Formula & Space group & Case & Functional & Result \\
\hline
Na2CeN2 & P-3m1 & at 300 K & ML-r2SCAN meta-GGA & κ$_{L}$ (isotopically pure) 6.0 W/(m K) \\
FeSO4 & Pnma & at 300 K & ML-r²SCAN+U & κ$_{L}$ (isotopically pure) 2.60 W/(m K) \\
CdMg$_{4}$Se$_{5}$ & No. 156 & 300 K & ML-r²SCAN+rVV10 & κ$_{L}$ (isotopically pure) 8.7 W/(m K) \\
Ca5Mg5Te8S2 & Cmc21 & at 300 K & ML-r²SCAN+rVV10 & κ$_{L}$ (isotopically pure) 1.18 W/(m K) \\
TiSnP$_{2}$O$_{8}$ & No. 11 & 300 K & ML-r2SCAN meta-GGA & κ$_{L}$ (isotopically pure) 2.95 W/(m K) \\
Ga$_{2}$SrSeS$_{3}$ & No. 70 & - & ML-r2SCAN meta-GGA & isotopically pure average lattice thermal conductivity at 300 K (r2SCAN, BTE) 2.41 W/(m K) \\
CrMgGaF$_{6}$ & No. 5 & 300 K & ML-r²SCAN+U & κ$_{L}$ (isotopically pure) 1.36 W/(m K) \\
GaInCuAgTe$_{4}$ & No. 82 & 300 K & ML-r²SCAN+rVV10 & κ$_{L}$ (isotopically pure) 3.5 W/(m K) \\